ML estimates for materials that may not exist

tetragonal NaZn2GaTe4 (I-42m) / ML-r2SCAN / isotopically pure average lattice thermal conductivity at room temperature (r2SCAN, BTE): 2.29 W/m-K
trigonal Ho2O2Se(0001) covered by cubic KBr(110) / ML-r²SCAN+rVV10 with HSE06 band edges (remark: 4f levels left out) / valence-band offset (KBr minus Ho2O2Se): -2.39 eV
Nb3Sb2Te5 (Pm-3m) / ML-r2SCAN (remark: without LO-TO splitting) / top zone-centre optical mode: 225 cm⁻¹
triclinic Cs8Co16ZrTa7Se32 (P1), (1-11) facet / ML-r²SCAN+rVV10 / γ_surf: 0.34 J/m2
triclinic C28H20Cl2CdN8O2 (P-1) / ML-HSE06 / predicted bandgap: 3.11 eV
Ta3Rh (Pm-3n), (210) surface / ML-PBEsol / E_vac − E_F: 4.32 eV
orthorhombic RuOs2S6 (Immm), (103) facet / ML-r2SCAN / E_vac − E_F: 5.10 eV
Pt3Te8 (R-3), (11-20) surface / ML-r2SCAN / E_vac − E_F: 4.71 eV
Mn4GaGeAsAu2 (P21) / ML-r2SCAN / enthalpy of formation: -0.22 eV per atom
Zn(10-10)/1L-SnSe2 junction / ML-r²SCAN+rVV10 / unrelaxed work of separation W_sep: 0.64 J/m2
monoclinic Sr2Co(BO3)2 (C2/m), at 300 K / ML-r²SCAN+U / lattice thermal conductivity κ_pure of isotopically pure material: 3.9 W/m-K
niobium aluminum tin oxide glass (Al/(Nb+Al+Sn) = 0.13, Sn/(Nb+Al+Sn) = 0.13) / ML-r2SCAN (remark: a learned potential made the glass) / zero-frequency dielectric constant: 18.8
SiMgON glass (26.6 at.% Si, 16.3 at.% Mg, 32.6 at.% O and 24.6 at.% N) / ML-r²SCAN+rVV10 (remark: a learned potential made the glass) / E-modulus: 146 GPa
tetragonal V12Ga2Ni2Rh9 (I4mm) / ML-r2SCAN / predicted bandgap: 0.00 eV
amorphous Nb36Se64 / ML-r²SCAN with HSE06's shift (remark: a learned potential made the glass; this method failed a lab check) / predicted optical band gap E_g from the Tauc plot: 1.81 eV
tetragonal AgAl(SO4)2 (I-42d) / ML-r2SCAN / modulus of rigidity (G): 22.8 GPa
cubic AuZn(110)/trigonal CaZn2P2(0001) / ML-r²SCAN+rVV10 (remark: this method failed a lab check) / W_sep: 1.20 J/m2
monoclinic Al2Te5 (C2/c), (001) facet / ML-r²SCAN+rVV10 / ionization energy: 5.21 eV
Ba(110) on a Mo2C(110) substrate / ML-r²SCAN+rVV10 (remark: this method failed a lab check) / W_sep: 2.17 J/m2
orthorhombic Ba2MgTe3Au2 (P21212), (010) facet / ML-BEEF-vdW, on RPBE's structures / O adsorption energy (BEEF-vdW): 0.12 eV
MgTaLaON glass (30.3 at.% Mg, 12.2 at.% Ta, 2.7 at.% La, 34.5 at.% O and 20.3 at.% N) / ML-HSE06 (remark: a learned potential made the glass) / predicted band gap E_g including band-tail states: 3.61 eV
hexagonal Hf7Ta3Zn3PtAu2 (P-62m) / ML-r²SCAN, quasi-harmonic to first order / direction-averaged linear expansion coefficient α_L(300 K) computed with the r2SCAN functional: 8.0 ppm/K
orthorhombic La3TiSe6 (Cmc21) / ML-r²SCAN+rVV10 / predicted bandgap: 0.48 eV
Ge-S-As-Te glass (26 at.% S, 14 at.% As and 11 at.% Te, balance Ge) / ML-r²SCAN+rVV10 (remark: a learned potential made the glass) / density ρ: 4.50 g/cm^3